formula	space group	method	ε_2 at 0.75 eV excluding the intraband (Drude) term
NiIr2Pd	R-3m	ML-DFT-r2SCAN	122